Surrogate-model predictions for possibly hypothetical materials (not first-principles results).

Task: estimate the ML-r²SCAN result for Ag2 Ga1 Mn2 S6 [P4/mmm].
Answer: vibrational free energy (1000 K) -394 meV/atom

Q: What does ML-r²SCAN give for Cu1 Mn3 O12 Sr4 [Im-3m]?
A: The reflectance (450 nm) is 24.3 %.